Output of a DFT surrogate for known or invented materials.

Cs₂Pa₂RuS₆Te in C2/c, No. 15 by ML-r2SCAN+rVV10 shifted to the HSE06 gap -> birefringence at 589 nm 0.93
F₈In₂Sr in C2, No. 5 by ML-r2SCAN shifted to the HSE06 gap -> birefringence at 589 nm 0.0184